Wherever a method is named below, the value is a machine-learned estimate of what it would give, not a calculation or measurement. Some random noise has been added.

For a system consisting of a single Mo atom replacing Ge immediately neighbouring interstitial Zr in Ge (Fd-3m), the ML-predicted HSE06 binding energy (cost of moving the two defects far apart, all species neutral) is 2.1 eV.
For Rh(111) on LiTaO3(10-10) (lithium niobate structure) with N at a coverage of 2/3 ML where the two meet (remark: this method failed a lab check: a work of adhesion's change between two substrates), the relaxed film-substrate work of separation at the ML-predicted r2SCAN+rVV10 level of theory is 0.34 J/m².
In the ML-predicted r2SCAN+rVV10 description of the Fe(110)/NaCl(110) (rock salt structure) junction incorporating Cr at 3/4 monolayer coverage (remark: this method failed a lab check: a work of adhesion's change between two substrates), the work of separation (relaxed separated slabs minus the joined interface, per unit area, with the impurity on its preferred side) is 0.9 J/m².
ML-predicted HSE06 | the nearest-neighbour pair of Ru at an interstitial site and the W-on-Ge substitution in rutile GeO2 | pair stabilization energy (energy saved by combining two neutral defects into a neutral complex) | 2.0 eV
The value we adopt for the ML-predicted r2SCAN relaxed work of adhesion of the Sb(0001)/La2SiO5(100) (X1 oxyorthosilicate structure) boundary decorated with 4.8e14 atoms/cm² of Si (remark: not checked against measurements) is 0.5 J/m2.
Method: ML-predicted HSE06; property: binding energy (cost of moving the two defects far apart, all species neutral); structure: the first-neighbour pair formed by an interstitial vanadium atom and the Sb-on-Zr substitution in monoclinic ZrO2; value: about 1.3 eV.
The table lists the ML-predicted r2SCAN work of separation after relaxation for the NiAl(110)/fluorite-type CoSi2(111) stack with 1.0e15 Cl atoms per square centimetre between the layers (remark: not checked against measurements) as 0.3 J/m².
Question: For the nearest-neighbour configuration of the Cu interstitial and substitutional Br in diamond, what is the pairing energy (isolated neutral defects minus neutral pair, positive if bound) in ML-predicted HSE06? Answer: 1.5 eV.
